Surrogate-model predictions

| Formula | Symmetry | Case | Method | Binding energy for all-neutral constituents [eV] |
|---|---|---|---|---|
| α-Al2O3 | R-3c | As occupying one O site as a nearest neighbour of substitutional Cl on the O site | ML-HSE06 | 5.28 |